Calculated results with some random noise added

When Pt_i(0) in Sc2O3 (bixbyite) is calculated with approximate r2SCAN, the energy barrier for diffusion (excluding formation) (in all three dimensions) is 1.12 eV. When the Se_Ge-V_Ge pair with charge -2 in Ge (diamond-cubic) is calculated with approximate HSE06, the migration barrier (in all three dimensions) is 1.83 eV. When interstitial Ge, q = 0 in Cu2O (Pn-3m) (cuprite) is calculated with approximate HSE06 (remark: The lowest form's or the saddle's largest moves, in the smaller cell and then in HSE06, add up to over 0.8 Å, so HSE06's value is less sure), the activation energy for migration (in all three dimensions) is 0.57 eV. When a nearest-neighbor pair of the tungsten vacancy and a phosphorus atom occupying a selenium site in 2H-WSe2 (P63/mmc) is calculated with approximate HSE06 (remark: P_Se–v_W(0) can rearrange into a lower defect; P_Se–v_W can rearrange into a lower defect), the binding energy in the neutral charge state is 0.86 eV. We ran approximate r2SCAN on Pd migration by the vacancy mechanism in Mo (Im-3m) (bcc, on Mo's site, paired with a vacancy of Mo) and found that its energy barrier for diffusion (excluding formation) (in all three dimensions) is 1.21 eV. When the nearest-neighbour configuration of Ti substituting for Hf and F occupying one O site in monoclinic HfO2 is calculated with approximate HSE06, the binding energy of the pair in charge state 0 is 0.62 eV. When sulfur substituting for oxygen beside gallium substituting for silicon in quartz (SiO2) (P3221) is calculated with approximate HSE06, the binding energy at E_F = the conduction band's bottom is 0.95 eV. We ran approximate HSE06 on a vacancy of Ga next to interstitial H in hexagonal GaN and found that its E(-1/-2) − E_VBM is 1.38 eV. We ran approximate HSE06 on Fe on Ga's site next to In on Ga's site in β-Ga2O3 and found that its binding energy with pair and constituents neutral is 0.23 eV. When O substituting for C beside Mg substituting for Si in 4H-SiC (P63mc) is calculated with approximate HSE06, the energy released by the reaction Mg_Si(-1) + O_C(+2) → Mg_Si–O_C(+1) is 2.86 eV. When the first-neighbour pair formed by Y substituting for Zr and one Ge atom in place of a host Zr atom in monoclinic ZrO2 is calculated with approximate HSE06 (remark: the host may rearrange around Ge_Zr–Y_Zr(+1); the host may rearrange around Y_Zr(+1)), the complex binding energy with E_F at the host's own trapped hole's level is 0.34 eV. We ran approximate HSE06 on a complex of substitutional Y on the Hf site and a single Y atom replacing Hf at nearest-neighbour separation in hafnon, HfSiO4 and found that its binding energy in the neutral charge state is 0.31 eV.